Surrogate-model predictions

formula, functional, remark, work of separation [J/m²]
titanium monoxide (201) (C2/m) deposited on TmAu (110) (Pm3̄m), estimated r2SCAN+rVV10, -, 2.32
Ima2 Ba2In2O5(100) on P-4m2 InGaSb2(112) [zincblende (110)], estimated r2SCAN+rVV10, -, 1.99
tantalum (100) (Im3̄m) deposited on calcium (111) (Fm3̄m), estimated r2SCAN+rVV10, -, 1.88
Fm-3m NaI(100) on R-3m RbLaS2(10-14), estimated r2SCAN+rVV10, -, 0.51
TiGa₃ (101) (I4/mmm) deposited on ditantalum nitride (101̄0) (P3̄1m), estimated r2SCAN+rVV10, -, 3.43
HgIn (011̄2) (R3̄m) deposited on vanadium (110) (Im3̄m), estimated r2SCAN+rVV10, -, 2.79
strontium selenide (100) (Fm3̄m) deposited on yttrium fluoride (010) (Pnma), estimated r2SCAN+rVV10, -, 0.49
Nb₅Te₄ (110) (I4/m) deposited on germanium dioxide (101̄1) (P3₁21), estimated r2SCAN+rVV10, this method failed a lab check: work of separation, 0.96
CoPt (101) (P4/mmm) deposited on ditungsten carbide (010) (Pbcn), estimated r2SCAN+rVV10, -, 4.8
Pm-3m ErMg(111) on Pm-3m NdHg(111), estimated r2SCAN+rVV10, -, 2.5
I4/mcm Ta5Ge3(110) on P-6m2 TaN(11-20), estimated r2SCAN+rVV10, -, 4.07
tantalum disilicide (0001) (P6₄22) deposited on cesium lead chloride (100) (Pm3̄m), estimated r2SCAN+rVV10, this method failed a lab check: work of separation, 1.11
Y-terminated yttrium diboride (112̄1) with a hafnium (0001) overlayer, estimated r2SCAN+rVV10, "this method has passed no lab check, and failed one on pairs that react", 2.36
P63/mmc Re(10-11) on P-3m1 PtSe2(0001), estimated r2SCAN+rVV10, -, 2.09
indium fluoride (101̄4) (R3̄c) deposited on RbSmSe₂ (101̄4) (R3̄m), estimated r2SCAN+rVV10, -, 1.08
ThCu₂P₂ (0001) (P3̄m1) deposited on bismuth telluride (0001) (R3̄m), estimated r2SCAN+rVV10, -, 0.57
molybdenum diphosphide (010) (Cmc2₁) deposited on iron diarsenide (001) (Pnnm), estimated r2SCAN+rVV10, this method failed a lab check: work of separation, 2.04
Al3Sc(111) on Nb2O5(110) (B-type pentoxide structure), estimated r2SCAN+rVV10, this method failed a lab check: a work of adhesion's change between two substrates, 1.63
AlTi₄N₃ (0001) (P6₃/mmc) deposited on calcium (111) (Fm3̄m), estimated r2SCAN+rVV10, -, 2.27
ytterbium disilicide (112̄0) (P6/mmm) deposited on strontium nitride iodide (101̄4) (R3̄m), estimated r2SCAN+rVV10, this method failed a lab check: work of separation, 0.79
ZrMo₂ (111) (Fd3̄m) deposited on Ti₂AlN (0001) (P6₃/mmc), estimated r2SCAN+rVV10, -, 5.14
Y₂BiO₂ (001) (I4/mmm) deposited on Nb₂AlC (0001) (P6₃/mmc), estimated r2SCAN+rVV10, -, 3.2
Ca₄As₂O (101) (I4/mmm) deposited on tin dioxide (100) (P4₂/mnm), estimated r2SCAN+rVV10, -, 1.22
lanthanum dihydride (111) (Fm3̄m) deposited on Ba₂ZnN₂ (101) (I4/mmm), estimated r2SCAN+rVV10, this method failed a lab check: work of separation, 1
P63/mmc Cd(10-10) on P-31m BaSb2O6(11-20), estimated r2SCAN+rVV10, this method failed a lab check: work of separation, 1.12
Ti(0001) on Al-ended Nb2AlC(0001) (211 MAX structure), estimated r2SCAN+rVV10, "this method has passed no lab check, and failed one on pairs that react", 3.95
LiZn (111) (Fd3̄m) deposited on cobalt monosilicide (100) (P2₁3), estimated r2SCAN+rVV10, -, 2.08
chromium aluminum carbide (0001) (P6₃/mmc) deposited on vanadium monoboride (010) (Cmcm), estimated r2SCAN+rVV10, -, 5.97
tantalum nitride (101̄0) (P6̄2m) deposited on Co₂FeAl (111) (Fm3̄m), estimated r2SCAN+rVV10, -, 3.95
Bi₂GeO₅ (100) (Cmc2₁) deposited on rubidium trisulfide (010) (Cmc2₁), estimated r2SCAN+rVV10, -, 0.77
MgPd (110) (Pm3̄m) deposited on dimolybdenum nitride (001) (I4₁/amd), estimated r2SCAN+rVV10, -, 2.63
I4/mmm TiAl3(101) on P-62m Pt2Ge(11-21), estimated r2SCAN+rVV10, -, 3.98